interface of β-Al1.25In0.25Ga0.5O3 with β-(Al0.125Ga0.875)2O3 grown on β-Al0.5Ga1.5O3(−201) by an ML model of a dielectric-dependent hybrid with spin–orbit coupling (remark: this method failed a lab check) → valence band offset of β-Al1.25In0.25Ga0.5O3 with respect to β-Al0.25Ga1.75O3 -0.06 eV
Hf4TaAs3Pt (R3m) by ML-DFT-r2SCAN → E_form -0.94 eV atom⁻¹
Ba0.5Sr0.5TiO3/NaTa0.5Nb0.5O3 on SrTiO3(001) by an ML model of a dielectric-dependent hybrid with spin–orbit coupling (remark: this method failed a lab check) → conduction band offset of NaTa0.5Nb0.5O3 with respect to Ba0.5Sr0.5TiO3 0.05 eV
Hf2InN (P63/mmc), In and Hf on each other's sites, charge: 0 by ML-DFT-r2SCAN → antisite pair formation energy (nearby sites) 3.83 eV
YCaO2I (Cmcm) by ML-r2SCAN+rVV10 → shear modulus of elasticity 28.2 GPa
AsSbS3 (Pnma), neutral missing S atom (V_{S}), S-rich by ML-r2SCAN+rVV10 → ΔEf 1.27 eV
AlGaN2 (10-10)–Sr interface by ML-DFT-r2SCAN → interfacial energy 0.31 J/m^2
a-SiO2-ZrO2-Al2O3 (25.1 mol% ZrO2 and 9.3 mol% Al2O3, balance SiO2) by ML-r2SCAN+rVV10 (remark: a learned potential made the glass) → mass density (ρ) 3.00 g/cm³
MnSr2Ba2Si2N6 (C2), missing Mn atom (V_{Mn}) by ML-DFT-HSE06 (remark: further charges may be stable) → ε(0/-) − Ev 0.74 eV
α-In2Se3 monolayer (tetrahedral In down)/Rh (100) interface by ML-r2SCAN+rVV10 with HSE06 band edges (remark: this method failed a lab check) → Ec − EF at the interface 0.14 eV
Li3Ta6W2Ir8Ga5Sn3 (Pc) by ML-DFT-r2SCAN → incompressibility 202 GPa
Ga4MgLi (P-3m1) by ML-DFT-r2SCAN → predicted energy band gap 0.00 eV
TlNdW2O8 (C2/c), (22-3) surface by ML-DFT-r2SCAN → E_surf 0.63 J/m^2
hexagonal InGaO3 (10-12)/tetragonal InGaSb2 (100) [zincblende (110)] by ML-r2SCAN+rVV10 (remark: this method failed a lab check) → W_sep 0.99 J/m^2
CuZn2Sr3O3F3 (C2/c), neutral missing F atom (V_{F}), F-rich by ML-DFT-r2SCAN → ΔEf 6.25 eV
a-SiO2-La2O3-Ta2O5 (14 mol% La2O3 and 13.4 mol% Ta2O5, balance SiO2) by ML-DFT-r2SCAN (remark: a learned potential made the glass) → ΔEf -3.10 eV atom⁻¹
BaSc4Zn2In3Rh4 (P6/mmm), neutral Ba vacancy, Ba-rich by ML-DFT-r2SCAN → ΔEf 2.60 eV
VC10N2H8Cl3 (I222) by ML-r2SCAN+rVV10 (remark: without LO-TO splitting) → ω_max(Γ) 3244 1/cm
TlSc3Ce9Rb9S26 (P4/nmm) by ML-r2SCAN+rVV10 → E_form -1.99 eV atom⁻¹
La3InS6 (P6322) by ML-r2SCAN+rVV10 → shear modulus of elasticity 25.6 GPa
BaYPuO6 (P21/m) by ML-DFT-HSE06 → predicted energy band gap 3.14 eV
HgMgS2 (F-43m) by ML-DFT-r2SCAN → shear modulus of elasticity 16.5 GPa
Sb2Te3 monolayer/Pd (110) interface by ML-r2SCAN+rVV10 with HSE06 band edges (remark: this method failed a lab check) → Ec − EF at the interface 0.07 eV
Hf2Sb(110) surface (Pnnm) by ML-DFT-r2SCAN → E_surf 1.49 J/m^2